Surrogate-model predictions

surrogate r2SCAN gives migration of the chromium interstitial in elemental silicon (charge state +2) a migration barrier of 0.9 eV.